Estimates from a network trained on simulations for known or invented materials

GaOsNbMg [F4̄3m] was studied in ML-r2SCAN, where its mass density equals 10.1 g/cm3.
Within ML-r2SCAN+rVV10 shifted to the HSE06 gap, HfSc₃Rb₃Se₈ [R3̄m] is found to have a birefringence in the long-wavelength limit of 0.235.
F₃Zr₃FeB₂ [P6̄2m] was studied in ML-r2SCAN, where its elastic modulus c11 equals 271 GPa.
Ir₂Ti₂La [I4/mmm] was studied in ML-r2SCAN, where its imaginary part of the interband dielectric function at 1.5 eV equals 23.1.
Within ML-r2SCAN shifted to the HSE06 gap, Mg₃Ba₄P₂O₁₂ [P2₁/c] is found to have an optical anisotropy Δn (589 nm) of 0.0107.
AgSnO₅V [C2/c] was studied in ML-r2SCAN, where its polaron-renormalized hole effective mass equals 13.3 m_e.
Na2Ac3Se3F9 [P63/mmc] was studied in ML-r2SCAN, where its elastic modulus c33 equals 101 GPa.
Ni₉VMg₂ [P4/mmm] was studied in ML-r2SCAN, where its density of states at the Fermi energy equals 0.584 per eV per atom.